Within ML-r2SCAN, O11 W4 Y4 (Ama2) is found to have a B0 of 170 GPa.
The (011̄1) facet of N2 Se1 Th2 (P3̄m1) was studied in ML-r²SCAN+rVV10, where its ionization energy equals 4.51 eV.
In8 La3 (Immm) was studied in ML-r2SCAN, where its bare plasma frequency ωpl equals 3.15 eV.
Within ML-r²SCAN+rVV10, amorphous 69TiO₂–10.9Bi₂O₃–16.1SiO₂–4Ta₂O₅ (mol%) (remark: a learned potential made the glass) is found to have an elastic modulus (E) of 92 GPa.
Mg1 N1 Ti2 Zr4 (R3̄m) was studied in ML-r²SCAN, quasi-harmonic to first order, where its direction-averaged linear expansion coefficient αL(300 K) computed with the r2SCAN functional equals 7.5 ×10⁻⁶ K⁻¹.
Within ML-r²SCAN+rVV10, amorphous 45SnO₂–30ZrO₂–25SiO₂ (mol%) (remark: a learned potential made the glass) is found to have a mass per unit volume of 5.14 g cm⁻³.
Ti₂Pd in contact with InGaAs₂(001) was studied in ML-r²SCAN with HSE06 band edges (remark: this method failed a lab check), where its n-type barrier height equals -0.16 eV.
Mn1 O4 V2 (I4₁/a) was studied in ML-r²SCAN+U, where its shear modulus of elasticity equals 54 GPa.
Al7 Co1 O14 Sr2 (Pnma) was studied in ML-r2SCAN, where its formation energy from the elements equals -3.13 eV atom⁻¹.
lead zirconate (Cm) was studied in ML-r2SCAN, where its effective hole mass equals 0.83 m_e.
amorphous Fe₅₄P₂₈Co₁₃Mg₅ was studied in ML-r2SCAN (remark: a learned potential made the glass; the modulus is about 15% above a fully relaxed glass's), where its elastic modulus (E) equals 147 GPa.
Cr3 W1 (P6₃/mmc) was studied in ML-r2SCAN, where its shear modulus of elasticity equals 126 GPa.